Neural-network predictions for known or invented materials (not first-principles results):

tetragonal Ti6Si2N (P4/mmm, no. 123) was studied in ML-r2SCAN meta-GGA, where its estimated E_gap equals 0.0 eV.

Within an ML model of a dielectric-dependent hybrid + SOC, Ba0.5Pb0.5HfO3/PbSnO3 on PrScO3(001) (remark: this method failed a lab check) is found to have a conduction-band offset (PbSnO3 minus Ba0.5Pb0.5HfO3) of -1.1 eV.

Within ML-r2SCAN meta-GGA, tetragonal SrAuAl6 (P4/mmm, no. 123) is found to have a modulus of rigidity (G) of 45 GPa.

Within ML-r2SCAN, quasi-harmonic to first order, tetragonal YIrP (I41md, no. 109) is found to have an α_V/3 at 300 K (r2SCAN) of 8 ×10⁻⁶ K⁻¹.

Within ML-r2SCAN+U, orthorhombic Gd3VO6 (Cmc21, no. 36) is found to have a modulus of rigidity (G) of 58 GPa.

the InxGa1−xAs (x = 0.75)/InP heterojunction on GaSb(001) was studied in ML-HSE06 + SOC (remark: this method failed a lab check), where its valence-band offset (In0.75Ga0.25As minus InP) equals 0.3 eV.

Within ML-r2SCAN+rVV10 with HSE06 band edges, the TaAs2(100)/As2Te3(001) interface (remark: this method failed a lab check) is found to have a barrier height Φ_Bn of 0.2 eV.

Mg2Au on InAlAs2(001) was studied in ML-r2SCAN with HSE06 band edges (remark: this method failed a lab check), where its barrier height Φ_Bn equals 0.4 eV.

single-layer ZrS3 in contact with PtTe was studied in ML-r2SCAN+rVV10, where its unrelaxed interfacial cleavage energy equals 0.3 J m-2.

A V_As[0] center in orthorhombic TiZr3As4 (Cmmm, no. 65) (arsenic chemical potential at its upper limit) was studied in ML-r2SCAN meta-GGA, where its energy of formation equals 3.4 eV.

Ca(111)/Ni3B(011) was studied in ML-r2SCAN+rVV10 (remark: this method failed a lab check), where its work per unit area to separate the interface into two free surfaces equals 2.9 J m-2.

a cubic TiRhIrGa(311) slab (F-43m, no. 216) was studied in ML-r2SCAN meta-GGA, where its work function equals 4.2 eV.

Interstitial O in GeP (C2/m) was studied in an ML model of the study of a defect (r2SCAN+rVV10, against HSE06's band edges) (remark: further charges may be stable), where its energy of formation of the defect with the Fermi energy at the gap centre, in the growth limit that favours it equals 1.2 eV.

Within ML-r2SCAN meta-GGA, Ge3O3N2 (Cmcm) (remark: without LO-TO splitting) is found to have a top zone-centre optical mode of 892 cm-1.

the ZnxCd1−xSe (x = 0.5)/InxGa1−xAs (x = 0.1875) heterojunction on In0.25Al0.75As(001) was studied in ML-HSE06 + SOC (remark: this method failed a lab check), where its valence-band offset (Zn0.5Cd0.5Se minus In0.1875Ga0.8125As) equals -0.8 eV.

an orthorhombic CaGe2O5(001) slab (Cmce, no. 64) was studied in ML-r2SCAN+rVV10, where its VBM depth below vacuum equals 5.9 eV.